Surrogate-model predictions

According to estimated HSE06, substitutional Li on the Zr sublattice paired with a F atom at an interstitial site in monoclinic ZrO2 has a stabilization energy of the pair in Li_Zr(-1) + F_i(-1) → Li_Zr–F_i(-2) of 1.41 eV.